Estimated by a model fitted to DFT

| formula | theory | remark | work of separation [J/m²] |
|---|---|---|---|
| P6/mmm AlB2(10-11) on R-3m RbSmSe2(10-14) | estimated r2SCAN+rVV10 | this method failed a lab check: work of separation | 0.7 |
| vanadium aluminum carbide (0001) on top of calcium(100) | estimated r2SCAN+rVV10 | - | 2.1 |
| lanthanum yttrium oxide (100) on top of strontium hafnate (010) | estimated r2SCAN+rVV10 | - | 1.6 |
| zirconium nitride (100) on top of lutetium nitride (100) | estimated r2SCAN+rVV10 | this method failed a lab check: work of separation | 3.7 |
| tetrapalladium sulfide (100) on top of strontium nitride iodide (10-14) | estimated r2SCAN+rVV10 | this method failed a lab check: work of separation | 1.5 |
| diplatinum silicide (100) on top of Ga4GeO8(20-1) | estimated r2SCAN+rVV10 | this method failed a lab check: work of separation | 0.6 |
| Fd-3m LaMg2(111) on P63/mmc Mo2GaC(0001) | estimated r2SCAN+rVV10 | - | 3.5 |
| lead zirconate (001) on top of thorium oxytelluride (001) | estimated r2SCAN+rVV10 | - | 0.5 |